Estimates for ideal, clean interfaces

Task: estimate the ML-estimated r²SCAN+rVV10 result for I4/mcm CuAl2(110) on R-3m CaGa2As2(10-14) (remark: this method failed a lab check: work of separation).
Answer: work of separation 1.35 J/m²

Task: estimate the ML-estimated r²SCAN+rVV10 result for Bi(0001) bonded to K-terminated KMgF<sub>3</sub>(001) (remark: this method failed a lab check: a work of adhesion's change between two substrates).
Answer: work of separation 0.18 J/m²

Q: What does ML-estimated r²SCAN+rVV10 give for hexagonal Tm(10-10)/L12 NbIr<sub>3</sub>(100)?
A: The work of separation is 4.96 J/m².

Task: estimate the ML-estimated r²SCAN+rVV10 result for CuPd(110) on Al-ended Ti2AlC(0001) (211 MAX structure) (remark: this method has passed no lab check, and failed one on pairs that react).
Answer: work of separation 4 J/m²